Estimated by a model fitted to DFT

NiSi2 (110) on top of Y2BiO2 (101) / ML-estimated r2SCAN+rVV10 / separation work: 1.09 J m-2
Cu2GeTe3 (010) on top of ZnIn2Te4 (100) / ML-estimated r2SCAN+rVV10 (remark: this method failed a lab check: work of separation) / separation work: 0.25 J m-2
Al (111)–rock salt-structured ScN (001) interface / ML-estimated r2SCAN+rVV10 (remark: this method failed its lab check) / ideal work of separation (W_sep): 1.17 J m-2
Mo (110) on top of GaAs (111)A / ML-estimated r2SCAN+rVV10 (remark: this method failed a lab check: work of separation) / separation work: 2.59 J m-2
LaRh2 (110) on top of V3B4 (001) / ML-estimated r2SCAN+rVV10 / separation work: 4.21 J m-2
MoP (0001) on top of KCuO2 (110) / ML-estimated r2SCAN+rVV10 (remark: this method failed a lab check: work of separation) / separation work: 3.63 J m-2
VTc (111) on top of PdAs2 (111) / ML-estimated r2SCAN+rVV10 / separation work: 4.2 J m-2
CuS2 (100) on top of Ag2F (10-10) / ML-estimated r2SCAN+rVV10 / separation work: 0.88 J m-2
AgInS2 (101) on top of TlErS2 (0001) / ML-estimated r2SCAN+rVV10 / separation work: 0.26 J m-2
Pm-3m PaIr3(111) on Pm-3n V3Ge(100) / ML-estimated r2SCAN+rVV10 / separation work: 4.33 J m-2
Pnma PtSi(011) on P42/mnm ZnF2(101) / ML-estimated r2SCAN+rVV10 (remark: this method failed a lab check: work of separation) / separation work: 1.12 J m-2
TbMg (110) on top of CuAlSe2 (110) / ML-estimated r2SCAN+rVV10 (remark: this method failed a lab check: work of separation) / separation work: 1.77 J m-2